Surrogate-model predictions

formula & method & remark & separation work [J/m²] \\
\hline
Pm-3m NbIr3(100) on Cmcm Nb2B3(111) & surrogate r²SCAN+rVV10 & - & 4.6 \\
cubic Cs(110)/rhombohedral InBO$_{3}$(10$\bar{1}$1) junction & surrogate r²SCAN+rVV10 & this method failed a lab check: work of separation & 1.44 \\